Surrogate-model predictions

When a vacancy of Al next to interstitial K in α-Al2O3 (R-3c) is calculated with estimated hybrid DFT (HSE06), the pairing energy (neutral pair from neutral constituents, energy released on pairing) is 9.02 eV.
We ran estimated hybrid DFT (HSE06) on a Si vacancy defect paired with an interstitial C atom in quartz (silicon dioxide) (P3_221) (remark: shallow levels aren't counted) and found that its (3-/4-) level relative to the valence band maximum is 7.06 eV.
When Ag replacing Hf paired with Re replacing Hf in monoclinic hafnia is calculated with ML-predicted hybrid DFT (HSE06), the pairing energy ((Ag(Hf)–Re(Hf))× from Ag(Hf)′′ + Re(Hf)••, energy released on pairing) is 2.03 eV.
When migration of the Te interstitial in tetragonal zirconium dioxide (P4_2/nmc) (2+ charge state) is calculated with estimated hybrid DFT (HSE06), the migration barrier is 1.56 eV.
When O replacing C paired with Te replacing C in 4H-silicon carbide is calculated with ML-estimated hybrid DFT (HSE06) (remark: shallow levels aren't counted), the (2+/0) level relative to the valence band maximum is 2.45 eV.
When S replacing O paired with an interstitial H atom in anatase titania is calculated with ML-hybrid DFT (HSE06) (remark: shallow levels aren't counted), the (8+/7+) level relative to the valence band maximum is 0.51 eV.
When B on W's site next to Ga on S's site in 2H-WS2 (P63/mmc) is calculated with ML-hybrid DFT (HSE06), the pairing energy ((B(W)–Ga(S))× from B(W)′ + Ga(S)•, energy released on pairing) is 1.74 eV.
When Al replacing Zn paired with an interstitial Be atom in wurtzite zinc(II) oxide is calculated with ML-hybrid DFT (HSE06) (remark: shallow levels aren't counted), the (3+/+) level relative to the valence band maximum is 2.43 eV.